amorphous Mo64Mg20Nb16 oxide / ML-r2SCAN+rVV10 (remark: a learned potential made the glass) / energy of formation from the elements: -2.49 eV/atom
Y12Ge8Sb6Pb2O45 (P1) / ML-r2SCANh / ε∞: 4.14